Approximate values from a learned model for materials that may not exist (not first-principles results)

We ran ML-r²SCAN on Ge2SrO4(CN2) (P-1) and found that its integrated IR intensity (strongest peak) is 2197 km/mol. When the cesium sodium telluride CsNaTe (Pnma) is calculated with ML-r²SCAN+rVV10 and r²SCAN, the integrated IR intensity (strongest peak) is 74 km/mol. When La2Hf2O5S2 (I4/mmm) is calculated with ML-r²SCAN, the integrated IR intensity (strongest peak) is 3530 km/mol. We ran ML-r²SCAN on Na4GaB3S8 (I-42d) and found that its integrated IR intensity (strongest peak) is 1576 km/mol. When the hafnium zirconium tin oxide HfZrSn2O6 (P2_1/c) is calculated with ML-r²SCAN, the integrated IR intensity (strongest peak) is 1994 km/mol. We ran ML-r²SCAN+rVV10 and r²SCAN on Cd(PF6)2 (P-4m2) and found that its integrated IR intensity (strongest peak) is 1811 km/mol. When the scandium tantalum oxide ScTa3O9 (C2/m) is calculated with ML-r²SCAN and PBEsol, the integrated IR intensity (strongest peak) is 3506 km/mol. When Dy3BePS7 (P6_3) is calculated with ML-r²SCAN and HSE06, the integrated IR intensity (strongest peak) is 1162 km/mol. We ran ML-r²SCAN on the lutetium platinum fluoride LuPtF7 (P2_1/c) and found that its integrated IR intensity (strongest peak) is 516 km/mol. We ran ML-r²SCAN and PBEsol+U on the dysprosium iridium oxide Dy2IrO5 (I4/m) and found that its integrated IR intensity (strongest peak) is 1938 km/mol. When the potassium zinc bromide K3ZnBr5 (Pnnn) is calculated with ML-r²SCAN+rVV10 and r²SCAN, the integrated IR intensity (strongest peak) is 103 km/mol. When Cr3Sb(PO4)4 (Pm) is calculated with ML-r²SCAN, the integrated IR intensity (strongest peak) is 3102 km/mol. When the strontium silver vanadium oxide SrAg2V4O12 (P4/nbm) is calculated with ML-r²SCAN, the integrated IR intensity (strongest peak) is 7487 km/mol. We ran ML-r²SCAN and HSE06 on Au(BF4)F (P4/n) and found that its integrated IR intensity (strongest peak) is 1828 km/mol. We ran ML-r²SCAN+U+rVV10 and HSE06 on hexagonal perovskite rubidium nickel chloride and found that its integrated IR intensity (strongest peak) is 217 km/mol. We ran ML-r²SCAN+rVV10 and r²SCAN on Na4PtSe4S3 (P-1) and found that its integrated IR intensity (strongest peak) is 289 km/mol. When the lutetium indium oxide LuInO3 (Pnma) is calculated with ML-r²SCAN, the integrated IR intensity (strongest peak) is 643 km/mol. When SrGe4O9 (P321) is calculated with ML-r²SCAN, the integrated IR intensity (strongest peak) is 1370 km/mol. We ran ML-r²SCAN on AgIn5S8 (F-43m) and found that its integrated IR intensity (strongest peak) is 2985 km/mol. We ran ML-r²SCAN+rVV10 and r²SCAN on SbPSeS2 (P21/c) and found that its integrated IR intensity (strongest peak) is 462 km/mol. We ran ML-r²SCAN on Cs3SiF7 (P4/mbm) and found that its integrated IR intensity (strongest peak) is 1155 km/mol. When Al2V2ZnCdF12 (P-1) is calculated with ML-r²SCAN+U and HSE06, the integrated IR intensity (strongest peak) is 824 km/mol. We ran ML-r²SCAN on the potassium palladium aluminum sulfide KPdAlS4 (I4/mcm) and found that its integrated IR intensity (strongest peak) is 854 km/mol. We ran ML-r²SCAN on the barium strontium chromium oxide BaSrCr2O8 (P-43m) and found that its integrated IR intensity (strongest peak) is 4460 km/mol.